Properties predicted by machine learning for possibly hypothetical materials:

Calculations on LaTa(PO4)2(SO4) (space group Cc) with ML-DFT (r2SCAN) (remark: without LO-TO splitting) yield a maximum zone-center phonon frequency (no LO-TO splitting) of 1326 cm-1.

Calculations on NaTbAs2S6 (space group P-1, #2) with ML-DFT (r2SCAN) (remark: without LO-TO splitting) yield a maximum zone-center phonon frequency (no LO-TO splitting) of 445 cm-1.

With ML-DFT (r2SCAN), we obtain for LaBiGa2O6 (space group Cmc2_1, #36) (remark: without LO-TO splitting) a maximum zone-center phonon frequency (no LO-TO splitting) of 704 cm-1.

Calculations on In5P3S3 (space group Cm, #8) with ML-r²SCAN+rVV10 (remark: without LO-TO splitting) yield a maximum zone-center phonon frequency (no LO-TO splitting) of 370 cm-1.

Calculations on Be6Cd7Ge2Te17 (space group P-1) with ML-DFT (r2SCAN) (remark: without LO-TO splitting) yield a maximum zone-center phonon frequency (no LO-TO splitting) of 518 cm-1.

With ML-PBEsol+U, we obtain for manganese metavanadate (space group C2/m, #12) (remark: without LO-TO splitting) a maximum zone-center phonon frequency (no LO-TO splitting) of 880 cm-1.

With ML-DFT (r2SCAN), we obtain for Na2TiNbVO8 (space group C2/m, #12) (remark: without LO-TO splitting) a maximum zone-center phonon frequency (no LO-TO splitting) of 978 cm-1.

Calculations on MgGa2Se4 (space group Pnnm) with ML-r²SCAN+rVV10 (remark: without LO-TO splitting) yield a maximum zone-center phonon frequency (no LO-TO splitting) of 314 cm-1.